Estimated by a model fitted to DFT

copper(100) (Fm-3m)/strontium bismuth tantalate (100) (Cmc21) stack by ML-predicted r2SCAN+rVV10 (remark: this method failed a lab check: work of separation) -> work of separation 1.27 J/m²
Fd-3m LaNi2(110) on P4/mmm TaRu(101) by ML-predicted r2SCAN+rVV10 -> work of separation 3.67 J/m²
Ti2GaN(0001) (P63/mmc)/dirhodium phosphide (111) (Fm-3m) stack by ML-predicted r2SCAN+rVV10 -> work of separation 4.55 J/m²
tellurium(10-10) (P3121)/tin(IV) fluoride (001) (I4/mmm) stack by ML-predicted r2SCAN+rVV10 -> work of separation 0.23 J/m²
vanadium aluminum carbide (0001) (P63/mmc)/silver subfluoride (01-11) (P-3m1) stack by ML-predicted r2SCAN+rVV10 -> work of separation 3.32 J/m²
barium cerate (010) (Pnma)/zinc aluminum telluride (100) (I-4) stack by ML-predicted r2SCAN+rVV10 -> work of separation 0.47 J/m²
zirconium monosulfide (001) (P4/nmm)/palladium(110) (Fm-3m) stack by ML-predicted r2SCAN+rVV10 -> work of separation 2.25 J/m²
SrHg(111) (Pm-3m)/BaPd(010) (Cmcm) stack by ML-predicted r2SCAN+rVV10 -> work of separation 1.04 J/m²
Fd-3m YIr2(100) on P63/mmc Nb4AlC3(0001) by ML-predicted r2SCAN+rVV10 -> work of separation 4.52 J/m²
Pt2Ge3(100) (Pnma)/lead selenide (110) (Fm-3m) stack by ML-predicted r2SCAN+rVV10 (remark: this method failed a lab check: work of separation) -> work of separation 1.24 J/m²
titanium(10-10) (P63/mmc)/NbGa3(101) (I4/mmm) stack by ML-predicted r2SCAN+rVV10 -> work of separation 4.3 J/m²
Fm-3m Rh(100) on I4/mmm Sr4P2O(101) by ML-predicted r2SCAN+rVV10 (remark: this method failed a lab check: work of separation) -> work of separation 2.5 J/m²
nickel subsulfide (10-11) (R32)/TiIr3(110) (Pm-3m) stack by ML-predicted r2SCAN+rVV10 -> work of separation 2.9 J/m²
Nb2Se(100) (C2/m)/CoGa(110) (Pm-3m) stack by ML-predicted r2SCAN+rVV10 -> work of separation 2.19 J/m²
LuPd(110) (Pm-3m)/tungsten(110) (Im-3m) stack by ML-predicted r2SCAN+rVV10 -> work of separation 3.55 J/m²
pentatungsten trisilicide (100) (I4/mcm)/zirconium ditelluride (0001) (P-3m1) stack by ML-predicted r2SCAN+rVV10 -> work of separation 1.18 J/m²
P4/nmm PrOI(001) on Pnnm CaCl2(100) by ML-predicted r2SCAN+rVV10 -> work of separation 0.17 J/m²
Ti3O(0001) (P-31c)/Ta2Te3(20-1) (C2/m) stack by ML-predicted r2SCAN+rVV10 -> work of separation 1.98 J/m²
Pm-3m CoGa(110) on P63/m LaBr3(11-20) by ML-predicted r2SCAN+rVV10 (remark: this method failed a lab check: work of separation) -> work of separation 0.32 J/m²
indium antimonide (100) (F-43m)/SrMg2Bi2(10-11) (P-3m1) stack by ML-predicted r2SCAN+rVV10 -> work of separation 0.6 J/m²
Fe3Al2Si3(001) (P-1)/tungsten diselenide (0001) (P63/mmc) stack by ML-predicted r2SCAN+rVV10 -> work of separation 0.83 J/m²
tantalum diantimonide (10-1) (C2/m)/FeNi3(110) (Pm-3m) stack by ML-predicted r2SCAN+rVV10 -> work of separation 2.72 J/m²
carbon(0001) (P63/mmc)/magnesium antimonide (0001) (P-3m1) stack by ML-predicted r2SCAN+rVV10 (remark: this method failed a lab check: work of separation) -> work of separation 0.36 J/m²
P-6m2 NbN(10-11) on Pna21 BiInO3(100) by ML-predicted r2SCAN+rVV10 (remark: this method failed a lab check: work of separation) -> work of separation 3.06 J/m²
chromium(111) (Im-3m)/LuPd(111) (Pm-3m) stack by ML-predicted r2SCAN+rVV10 -> work of separation 2.96 J/m²
tantalum dioxide (100) (P42/mnm)/aluminum arsenate (0001) (P3121) stack by ML-predicted r2SCAN+rVV10 (remark: this method failed a lab check: work of separation) -> work of separation 1.64 J/m²
C2/m Sr2Ru3O10(100) on Cmcm ScGe(010) by ML-predicted r2SCAN+rVV10 -> work of separation 3.1 J/m²
ScNi2(100) (Fd-3m)/calcium bromide (010) (Pnnm) stack by ML-predicted r2SCAN+rVV10 (remark: this method failed a lab check: work of separation) -> work of separation 0.66 J/m²
Ta-terminated tungsten carbide-type tantalum nitride (10−11)/cerium(111) interface by ML-predicted r2SCAN+rVV10 (remark: this method has passed no lab check, and failed one on pairs that react) -> work of separation 3.35 J/m²
vanadium nitride (110)/rhodium(001) interface by ML-predicted r2SCAN+rVV10 (remark: this method has passed no lab check, and failed one on pairs that react) -> work of separation 4.1 J/m²
Pm-3m LuPd(111) on Aea2 Si2CN4(100) by ML-predicted r2SCAN+rVV10 (remark: this method failed a lab check: work of separation) -> work of separation 1.87 J/m²
LaRh2(111) (Fd-3m)/sodium iodide (100) (Fm-3m) stack by ML-predicted r2SCAN+rVV10 (remark: this method failed a lab check: work of separation) -> work of separation 0.7 J/m²